Estimated by a model fitted to DFT

F-43m BeSe(110) on P2/c InNbO4(010) / surrogate r2SCAN+rVV10 / work of separation per unit area: 1.16 J/m²
Cmcm ZrGe2(010) deposited on P-3m1 Ni2In3(0001) / surrogate r2SCAN+rVV10 / work of separation per unit area: 2.21 J/m²
Cmcm LaRh(001) deposited on Pbcn FeAl3Si2(001) / surrogate r2SCAN+rVV10 / work of separation per unit area: 3.23 J/m²
Pnma Ni2Ge(100) deposited on Pnma SnS(100) / surrogate r2SCAN+rVV10 (remark: this method failed a lab check: work of separation) / work of separation per unit area: 1.05 J/m²